{"formula": "CaTi gate electrode on amorphous HfO₂, with 7 O/nm² at the interface", "xc": "ML-r2SCAN meta-GGA", "remark": "a learned potential made the glass", "ideal work of separation with unrelaxed surfaces [J/m^2]": 3.19}
{"formula": "crystalline NbTi gate electrode on amorphous HfSiO₄, with 7 O/nm² at the interface", "xc": "ML-r2SCAN meta-GGA", "remark": "a learned potential made the glass", "ideal work of separation with unrelaxed surfaces [J/m^2]": 1.70}
{"formula": "Cr₃Ta gate electrode on amorphous SiO₂", "xc": "ML-r2SCAN meta-GGA", "remark": "a learned potential made the glass", "ideal work of separation with unrelaxed surfaces [J/m^2]": 2.07}
{"formula": "RuRh gate electrode on amorphous HfO₂", "xc": "ML-r2SCAN meta-GGA", "remark": "a learned potential made the glass", "ideal work of separation with unrelaxed surfaces [J/m^2]": 1.87}
{"formula": "crystalline ScTaN₂ gate electrode on amorphous ZrO₂", "xc": "ML-r2SCAN meta-GGA", "remark": "a learned potential made the glass", "ideal work of separation with unrelaxed surfaces [J/m^2]": 2.48}
{"formula": "crystalline ScVC₂ gate electrode on amorphous ZrO₂", "xc": "ML-r2SCAN meta-GGA", "remark": "a learned potential made the glass", "ideal work of separation with unrelaxed surfaces [J/m^2]": 3.17}
{"formula": "Ga₃La gate electrode on amorphous SiO₂", "xc": "ML-r2SCAN meta-GGA", "remark": "a learned potential made the glass", "ideal work of separation with unrelaxed surfaces [J/m^2]": 1.25}
{"formula": "Mo₃Co gate electrode on amorphous SiO₂", "xc": "ML-r2SCAN meta-GGA", "remark": "a learned potential made the glass", "ideal work of separation with unrelaxed surfaces [J/m^2]": 1.67}
{"formula": "W₃Hf gate electrode on amorphous HfO₂", "xc": "ML-r2SCAN meta-GGA", "remark": "a learned potential made the glass", "ideal work of separation with unrelaxed surfaces [J/m^2]": 3.45}
{"formula": "FeTi gate electrode on amorphous HfO₂", "xc": "ML-r2SCAN meta-GGA", "remark": "a learned potential made the glass", "ideal work of separation with unrelaxed surfaces [J/m^2]": 3.56}
{"formula": "Sn3Al on amorphous HfO2", "xc": "ML-r2SCAN meta-GGA", "remark": "a learned potential made the glass", "ideal work of separation with unrelaxed surfaces [J/m^2]": 1.16}
{"formula": "crystalline Hf₃W gate electrode on amorphous Al₂O₃", "xc": "ML-r2SCAN meta-GGA", "remark": "a learned potential made the glass", "ideal work of separation with unrelaxed surfaces [J/m^2]": 4.05}
{"formula": "Sc₃Ti gate electrode on amorphous HfO₂", "xc": "ML-r2SCAN meta-GGA", "remark": "a learned potential made the glass", "ideal work of separation with unrelaxed surfaces [J/m^2]": 4.35}
{"formula": "ZnMn on amorphous ZrO2", "xc": "ML-r2SCAN meta-GGA", "remark": "a learned potential made the glass", "ideal work of separation with unrelaxed surfaces [J/m^2]": 1.01}
{"formula": "crystalline ScAlN₂ gate electrode on amorphous ZrO₂, with 4.5 O/nm² at the interface", "xc": "ML-r2SCAN meta-GGA", "remark": "a learned potential made the glass", "ideal work of separation with unrelaxed surfaces [J/m^2]": 4.77}
{"formula": "NiRh on amorphous ZrO2", "xc": "ML-r2SCAN meta-GGA", "remark": "a learned potential made the glass", "ideal work of separation with unrelaxed surfaces [J/m^2]": 1.92}